These calculated values have been blurred a little, so none is exact

formula & space group & case & method & remark & result \\
\hline
HfZrO4 & Pc & nearest-neighbour pair of a vacancy on the O sublattice and substitutional La on the Hf site, an ordered alloy & approximate HSE06 & - & complex binding energy, La_Hf(-1) + v_O(+1) → La_Hf–v_O(0) 1.17 eV \\
monoclinic HfO2 & - & lanthanum at a hafnium site beside carbon substituting for oxygen & approximate HSE06 & the host may rearrange around C_O–La_Hf(+5); C_O–La_Hf(+5) may not be converged; the host may rearrange around C_O(+6); C_O(+6) may not be converged; the host may rearrange around La_Hf(+2) & binding energy when E_F lies at the host's own trapped hole's level 1.12 eV \\
wurtzite AlN & - & Ge_Al-Li_Al pair & approximate HSE06 & at or just beyond a band edge in HSE06 & transition level above valence band (-1/-3) 6.12 eV \\
4H-SiC & P63mc & Ge on the Si site beside B substituting for Si & approximate HSE06 & - & charge-conserving binding energy for B_Si(-1) + Ge_Si(0) → B_Si–Ge_Si(-1) 0.54 eV \\
wurtzite GaN & - & B on Ga's site next to a vacancy of Ga & approximate HSE06 & B_Ga–v_Ga can rearrange into a lower defect & E(+1/0) − E_VBM 0.61 eV \\
sinoite (Si2N2O) & - & complex of phosphorus replacing a silicon atom and phosphorus in place of one silicon atom & approximate HSE06 & some electrons of P_Si–P_Si(-4) may be the host's own; P_Si–P_Si(-4) may not be converged; some electrons of P_Si(-3) may be the host's own & complex binding energy with E_F at the conduction band's bottom -1.27 eV \\
zinc-blende GaP & F-43m & Mg substituting for Ga paired with N substituting for P & approximate HSE06 & - & reaction energy gain for Mg_Ga(-1) + N_P(0) → Mg_Ga–N_P(-1) 0.94 eV \\
beta-Ga2O3 & - & substitutional Hf on the Ga site immediately neighbouring the Cl-on-O substitution & approximate HSE06 & - & pair binding energy for a Fermi level at the conduction band's bottom -0.79 eV \\
α-quartz SiO2 & - & C on Si's site next to Ga on Si's site & approximate HSE06 & the host may rearrange around C_Si–Ga_Si(+1) & pair binding energy for a Fermi level at the valence band's top 0.4 eV \\
YF3 & - & Ga_i, q = +1, orthorhombic & approximate r2SCAN & - & diffusion barrier (along [0 1 0]) 0.84 eV \\
monoclinic ZrO2 & - & Sr on the Zr site next to a Ta_Zr substitution & approximate HSE06 & - & binding energy at E_F = the conduction band's bottom 0.4 eV \\
cubic BN & - & Mg on B's site next to O on N's site & approximate HSE06 & - & binding energy (positive if they attract) (between neutral defects) 7.02 eV \\